At the ML-r2SCAN level, Cu<sub>5</sub>Al<sub>3</sub>ScMg [P4/mmm] shows a plasma frequency of 5.76 eV.

According to ML-r2SCAN, ZrTi2Mn [P4/mmm] has a plasma frequency of 3.98 eV.

At the ML-r2SCAN level, HfMnNi2Au2Al2 [P-4m2] shows a plasma frequency of 4.90 eV.

At the ML-r2SCAN, from the Fermi surface level, BaSr4InAl5 [P-6m2] shows a mean free-carrier plasma frequency ω<sub>pl</sub> of 2.47 eV.

According to ML-r2SCAN, Ba<sub>2</sub>NiSi<sub>3</sub>Ga<sub>4</sub> [P-4m2] has a plasma frequency of 3.68 eV.

According to ML-r2SCAN, Ni<sub>4</sub>La<sub>2</sub>NP<sub>3</sub> [P-4m2] has a plasma frequency of 3.32 eV.

At the ML-r2SCAN level, Ga<sub>5</sub>Ir<sub>3</sub>Lu<sub>2</sub> [Ibam] shows a plasma frequency of 2.24 eV.

According to ML-r2SCAN+rVV10, PdBiGe [Pmn2<sub>1</sub>] has a plasma frequency of 4.84 eV.

At the ML-r2SCAN level, intermetallic Nd2AuIn6 [Pbcn, no. 60] shows a plasma frequency of 3.41 eV.

At the ML-r2SCAN+rVV10 level, Ag<sub>7</sub>Rb<sub>3</sub>K<sub>4</sub>Cl<sub>19</sub> [I4/mmm] shows a plasma frequency of 2.06 eV.

At the ML-r2SCAN level, Sn<sub>3</sub>IrY [I4mm] shows a plasma frequency of 3.23 eV.

At the ML-r2SCAN level, ZnLa<sub>6</sub>Sb [I4/mmm] shows a plasma frequency of 2.59 eV.

At the ML-r2SCAN level, Pt<sub>12</sub>Ga<sub>7</sub>Sc<sub>7</sub>Zr<sub>8</sub> [Cmcm] shows a plasma frequency of 2.04 eV.

According to ML-r2SCAN, In<sub>2</sub>Pd<sub>8</sub>Te [P4/mmm] has a plasma frequency of 3.17 eV.

At the ML-r2SCAN level, Ru<sub>4</sub>Hf<sub>3</sub>Sc [Pmmm] shows a plasma frequency of 5.09 eV.

According to ML-r2SCAN, Ag<sub>3</sub>Au<sub>2</sub>Pd<sub>3</sub> [Immm] has a plasma frequency of 5.87 eV.